Values estimated by a neural network for materials that may not exist.

ML-r²SCAN gives cubic Co5NiV4 [I-43m] a predicted band gap of 0.00 eV.
ML-r2SCAN+rVV10 gives a-Te-In-As (39 at.% In and 18 at.% As, balance Te) (remark: a learned potential made the glass) a Young's modulus E of 31.0 GPa.
ML-r2SCAN+U gives monoclinic Nb16Ti7 [P21/c] a formation enthalpy of 0.01 eV/atom.
ML-r²SCAN predicts that triclinic K2Te3O7 [P-1] has a K0 of 23.4 GPa.
ML-r2SCAN+rVV10 gives the S-terminated Ti2SC(0001)/TiAl(101) interface (remark: this method failed a lab check) an ideal work of separation of 2.79 J/m².
ML-r2SCAN+rVV10 with HSE06 band edges gives rhombohedral CaPtF6(01-12) on top of cubic GaAs(111)A, fit 3 a valence-band offset (CaPtF6 minus GaAs) of -3.74 eV.
ML-r²SCAN gives Hf2Zr3SbRu6 [C2221] a shear modulus of elasticity of 84 GPa.
ML-r2SCAN+rVV10 with HSE06 band edges predicts that a cubic HfRu(111) contact to tetragonal BaTiO3(100) (remark: this method failed a lab check) has a Schottky barrier height for electrons of 0.15 eV.
ML-r2SCAN with HSE06 band edges predicts that the GaN(0001)/Er3Si5 interface (remark: this method failed a lab check; 4f levels left out) has a Schottky barrier height for electrons of 0.65 eV.
ML-HSE06+D3 predicts that monoclinic Mg3ZnO3HSeCl [P21/m] has a formation enthalpy of -2.03 eV/atom.
ML-r2SCAN+U gives monoclinic FeMn3Cu4Lu8O20 [Pm] an electron effective mass of 6.5 m₀.
ML-r2SCAN+rVV10 with HSE06 band edges gives an orthorhombic Mo2C(101) contact to orthorhombic GeS(100) (remark: this method failed a lab check) a Schottky barrier height for electrons of 0.63 eV.
ML-r2SCAN+rVV10 predicts that a-Si0.889B0.111:H (10 at.% H, ρ = 2.226 g/cm³) (remark: a learned potential made the glass) has a ΔEf of 0.28 eV/atom.
ML-r²SCAN predicts that monoclinic Y12Zn4Si6Ni3Au2 [C2/m] has an ωp of 1.86 eV.
ML-r²SCAN gives orthorhombic MoTl2O4 [Cmce] a K0 of 24.3 GPa.
ML-r2SCAN+rVV10 gives orthorhombic NaSrNVAs2 [Pmma] a shear modulus of elasticity of 31.5 GPa.
ML-r²SCAN gives rhombohedral TiTa4Ca3C4 [R3m] a formation enthalpy of -0.48 eV/atom.
ML-r²SCAN gives triclinic Sn2Be3BaGe2P8 [P1] a predicted band gap of 0.76 eV.
an ML model of a dielectric-dependent hybrid+SOC gives Ba0.5Sr0.5ZrO3/BaSn0.5Ge0.5O3 on Ba0.5Pb0.5TiO3(001) (remark: this method failed a lab check) a valence-band offset (Ba0.5Sr0.5ZrO3 minus BaSn0.5Ge0.5O3) of -0.20 eV.
ML-HSE06+SOC predicts that the interface of Al0.8125In0.1875As with AlP, coherently strained to (001)-oriented InP (remark: this method failed a lab check) has a valence-band offset (In0.1875Al0.8125As minus AlP) of 0.27 eV.
ML-PBEsol gives orthorhombic V2Ti10Ta2RbO5 [Cmcm] a predicted band gap of 0.00 eV.
ML-r2SCAN+rVV10 predicts that a (210)-oriented surface of tetragonal NaRb2SiF7 [P4/mnc] has an IP of 6.87 eV.
ML-r²SCAN predicts that the rhodium–hafnium anti-site defect pair in B2 RhHf (charge: 0) has an antisite pair formation energy (nearby sites) of 2.08 eV.
ML-HSE06 predicts that a substitutional Mg impurity at the In site in trigonal In5AlSe6S [P3m1] (remark: further charges may be stable) has a (0/-1) thermodynamic transition level above the valence band edge of 0.30 eV.